Calculated results with some random noise added

approximate hybrid DFT (HSE06) run on monoclinic HfO2, Sn substitutional on Hf complexed with an interstitial F atom (remark: Sn_Hf–F_i can rearrange into a lower defect; F_i can rearrange into a lower defect) finished: pairing energy (Sn_Hf^{×} + F_i′ ⇌ (Sn_Hf–F_i)′, > 0 is attractive) = 0.28 eV
approximate hybrid DFT (HSE06) run on α-Al2O3 (R-3c), Ga on Al's site next to interstitial Cu finished: pairing energy (neutral defects, > 0 is attractive) = 0.91 eV
approximate hybrid DFT (HSE06) run on Ga1 In1 O4 Zn1 (P2/m, No. 10), Hf substitutional on In complexed with a Si substitutional on Ga, long-range-ordered alloy finished: pairing energy (EF at the CBM, > 0 is attractive) = -0.19 eV
approximate hybrid DFT (HSE06) run on As1 Ga1, Zn substitutional on Ga complexed with a vacant As site (remark: v_As can rearrange into a lower defect) finished: pairing energy (neutral defects, > 0 is attractive) = 2.03 eV